Machine-learning estimates, not calculations

Compound; Method; Remark; Work of separation per unit area [J/m²]
Fm-3m DyH2(111) on P4/mmm TiAl(101); ML-r²SCAN+rVV10; -; 1.99
YZn (100) (Pm-3m)/PbS (100) (Fm-3m) stack; ML-r²SCAN+rVV10; this method failed a lab check: work of separation; 2.68